Machine-learning estimates, not calculations

ML-DFT-HSE06 gives the (Cu$_{\mathrm{i}}$–Mo$_{\mathrm{Ga}}$) defect complex in β-gallium oxide (C2/m, #12) a pairing energy (positive if bound) for Mo$_{\mathrm{Ga}}^{2+}$ + Cu$_{\mathrm{i}}^{+}$ -> (Mo$_{\mathrm{Ga}}$-Cu$_{\mathrm{i}}$)$^{3+}$ of -0.56 eV.

surrogate DFT-HSE06 gives the (F$_{\mathrm{i}}$–V$_{\mathrm{O}}$) defect complex in monoclinic zirconia (P2$_{1}$/c, #14) (remark: shallow levels aren't counted) a (+/0) level relative to the valence band maximum of 4.18 eV.

ML-estimated DFT-HSE06 predicts that Cl migration by the interstitial mechanism in LaAlO3 (R-3c) (rhombohedral, charge +3) has a migration barrier of 1.92 eV.

ML-estimated DFT-r2SCAN gives Hf migration by the interstitial mechanism in YOF (R-3m) (rhombohedral, charge +4) a migration barrier of 2.4 eV.

ML-DFT-HSE06 predicts that the (Ta$_{\mathrm{Hf}}$–B$_{\mathrm{Hf}}$) defect complex in monoclinic hafnium oxide has a pairing energy (positive if bound) for B$_{\mathrm{Hf}}^{2-}$ + Ta$_{\mathrm{Hf}}^{-}$ -> (B$_{\mathrm{Hf}}$-Ta$_{\mathrm{Hf}}$)$^{3-}$ of 0.22 eV.

ML-estimated DFT-HSE06 gives the (Cu$_{\mathrm{i}}$–C$_{\mathrm{Te}}$) defect complex in cadmium telluride a pairing energy (positive if bound) for C$_{\mathrm{Te}}^{2-}$ + Cu$_{\mathrm{i}}^{+}$ -> (C$_{\mathrm{Te}}$-Cu$_{\mathrm{i}}$)$^{-}$ of 0.99 eV.

ML-DFT-HSE06 predicts that the (H$_{\mathrm{i}}$–Mo$_{\mathrm{Y}}$) defect complex in cubic yttrium oxide (Ia$\bar{3}$, #206) has a pairing energy (positive if bound) for Mo$_{\mathrm{Y}}^{0}$ + H$_{\mathrm{i}}^{-}$ -> (Mo$_{\mathrm{Y}}$-H$_{\mathrm{i}}$)$^{-}$ of 0.35 eV.

estimated DFT-r2SCAN predicts that diffusion of interstitial Co in gallium phosphide (net charge 0) has a migration barrier of 0.39 eV.

ML-predicted DFT-HSE06 gives C on N's site next to interstitial Co in wurtzite AlN (P63mc) a pairing energy (positive if bound) for neutral pair from neutral constituents of 4.11 eV.

ML-estimated DFT-HSE06 gives the (Zr$_{\mathrm{Ti}}$–Si$_{\mathrm{Sr}}$) defect complex in antiferrodistortive strontium titanate a pairing energy (positive if bound) for Si$_{\mathrm{Sr}}^{0}$ + Zr$_{\mathrm{Ti}}^{0}$ -> (Si$_{\mathrm{Sr}}$-Zr$_{\mathrm{Ti}}$)$^{0}$ of 0.01 eV.

ML-DFT-HSE06 gives diffusion of interstitial Cr in ordered zincblende SiGe (singly negative) a migration barrier of 0.82 eV.

estimated DFT-HSE06 predicts that the (Li$_{\mathrm{i}}$–Ga$_{\mathrm{C}}$) defect complex in diamond (carbon) has a pairing energy (positive if bound) for neutral pair from neutral constituents of 5.6 eV.

estimated DFT-HSE06 gives C on La's site next to Se on O's site in hexagonal La2O3 (P-3m1) (remark: shallow levels aren't counted) a (+/-) level relative to the valence band maximum of 4.02 eV.

surrogate DFT-HSE06 predicts that a defect pair of vanadium in an interstitial position and Li on the Ce site in fluorite ceria has a pairing energy (positive if bound) for neutral pair from neutral constituents of 7.01 eV.

estimated DFT-HSE06 gives Mo on Ga's site next to interstitial Ni in zinc-blende GaAs (F-43m) a pairing energy (positive if bound) for Mo$_{\mathrm{Ga}}^{+}$ + Ni$_{\mathrm{i}}^{0}$ -> (Mo$_{\mathrm{Ga}}$-Ni$_{\mathrm{i}}$)$^{+}$ of 0.23 eV.

ML-estimated DFT-HSE06 gives P on Zr's site next to Zr on Hf's site in HfZrO4 (Pc) (an ordered alloy) a pairing energy (positive if bound) for P$_{\mathrm{Zr}}^{3-}$ + Zr$_{\mathrm{Hf}}^{2-}$ -> (P$_{\mathrm{Zr}}$-Zr$_{\mathrm{Hf}}$)$^{5-}$ of 0.28 eV.

estimated DFT-r2SCAN gives migration of the Sn$_{\mathrm{Si}}$–V$_{\mathrm{Si}}$ pair in silicon (doubly positive) a migration barrier of 1.94 eV.

ML-predicted DFT-r2SCAN gives diffusion of interstitial Se in rutile titanium dioxide (net charge +6) a migration barrier of 1.2 eV.

estimated DFT-HSE06 predicts that the (P$_{\mathrm{O}}$–Ga$_{\mathrm{Mg}}$) defect complex in magnesium oxide has a pairing energy (positive if bound) for neutral pair from neutral constituents of 4.46 eV.

surrogate DFT-HSE06 predicts that the (Zn$_{\mathrm{Si}}$–N$_{\mathrm{O}}$) defect complex in alpha-quartz silica (P3$_{2}$21, #154) (remark: shallow levels aren't counted) has a (-/2-) level relative to the valence band maximum of 4.54 eV.

estimated DFT-HSE06 predicts that As on N's site next to Hf on Ga's site in wurtzite GaN (P63mc) (remark: shallow levels aren't counted) has a (2+/+) level relative to the valence band maximum of 0.04 eV.

ML-estimated DFT-HSE06 predicts that the (Be$_{\mathrm{Ge}}$–Al$_{\mathrm{Ge}}$) defect complex in rutile germanium dioxide (P4$_{2}$/mnm, #136) has a pairing energy (positive if bound) for Al$_{\mathrm{Ge}}^{-}$ + Be$_{\mathrm{Ge}}^{+}$ -> (Al$_{\mathrm{Ge}}$-Be$_{\mathrm{Ge}}$)$^{0}$ of 0.84 eV.

surrogate DFT-HSE06 predicts that the (Sb$_{\mathrm{C}}$–Be$_{\mathrm{Si}}$) defect complex in 4H-silicon carbide (remark: shallow levels aren't counted) has a (+/0) level relative to the valence band maximum of 0.65 eV.

ML-estimated DFT-HSE06 predicts that the (Li$_{\mathrm{Al}}$–Li$_{\mathrm{Al}}$) defect complex in α-alumina has a pairing energy (positive if bound) for neutral pair from neutral constituents of 1.42 eV.